ML-r²SCAN+rVV10 with HSE06 band edges predicts that V(110) in contact with LaGaO$_3$(010) has an E$_c$ − E$_F$ at the interface of 1.82 eV.

ML-r²SCAN and HSE06 predicts that Cu$_3$F$_8$ (#14) has a high-frequency relative permittivity of 3.16.

ML-r²SCAN with HSE06 band edges gives a F substitutional on Se in HfOSe (#198) (remark: further charges may be stable) a (1+/0) level relative to the valence band maximum of 3.27 eV.

an ML model of the study of a defect (r²SCAN+rVV10, against HSE06's band edges) gives interstitial H in K3SbO (P-1) (remark: further charges may be stable) a defect formation energy (DFE) with E$_F$ at the center of the band gap, under defect-favoring growth conditions of 0.96 eV.

ML-r²SCAN gives B$_{12}$C$_4$Sn$_3$Ti$_{11}$ (#164) a shear elastic modulus of 146 GPa.

ML-r²SCAN gives La4Mg2In3Ge3 (P2/c) a bulk modulus K of 57 GPa.

ML-r²SCAN+rVV10 predicts that C$_{10}$H$_{14}$SrN$_8$O$_2$ (#2) has a m$_e$* of 6.5 mₑ.

ML-r²SCAN+rVV10 gives Ca$_2$Ge$_3$Pb$_3$Te$_8$ (#12) a bulk modulus K of 40.8 GPa.